Sr(111)/LaScO3(010) (orthorhombic perovskite type); ML-r2SCAN+rVV10; metal–substrate distance 1.32 Å
Au(111)/TiN(001) (rock salt type); ML-r2SCAN+rVV10; metal–substrate distance 2.67 Å
Rh(111)/MgF2(101) (rutile type); ML-r2SCAN+rVV10; metal–substrate distance 2.29 Å
AgMg(110) on Ta2O5(110) (B-type pentoxide structure); ML-r2SCAN+rVV10; metal–substrate distance 1.87 Å
Pt(001) on Ta2Si(112) (CuAl2 structure); ML-r2SCAN+rVV10; metal–substrate distance 1.53 Å
Pb(111)/LiF(110) (rock salt type); ML-r2SCAN+rVV10; metal–substrate distance 3.07 Å
Mg(0001) on Ni2Si(210) (Co2Si structure); ML-r2SCAN+rVV10; metal–substrate distance 1.90 Å
Au(001)/LiGaO2(010) (β-NaFeO2 type); ML-r2SCAN+rVV10; metal–substrate distance 2.08 Å
Sr(001)/La2SiO5(−101) (X1 oxyorthosilicate type); ML-r2SCAN+rVV10; metal–substrate distance 1.84 Å
Fe(110)/B-terminated ReB2(0001) (rhenium diboride type); ML-r2SCAN+rVV10; metal–substrate distance 1.64 Å
RuAl(110) on Sr-ended SrSnO3(010) (orthorhombic perovskite structure); ML-r2SCAN+rVV10; metal–substrate distance 2.41 Å
K(110)/B-terminated VB2(0001) (aluminium diboride type); ML-r2SCAN+rVV10; metal–substrate distance 2.48 Å